compound  space group  functional  remark  result
CsSbS  Pnma  ML-r2SCAN meta-GGA  -  bulk modulus B0 10.6 GPa
4H-SiC with an a-DyHfO3 overlayer  -  ML-r²SCAN with hybrid band edges  a learned potential made the glass; this method failed a lab check; 4f levels left out  conduction-edge offset (insulator minus the semiconductor) 0.27 eV
Fe(100)/monolayer SnSe junction  -  ML-r²SCAN+rVV10 with HSE06 band edges  this method failed a lab check  Schottky barrier height for electrons 0.59 eV
Ru(0001) on YOF(0001) (rhombohedral oxyfluoride structure)  -  ML-r²SCAN+rVV10 with HSE06 band edges  -  Schottky barrier height for electrons 3.09 eV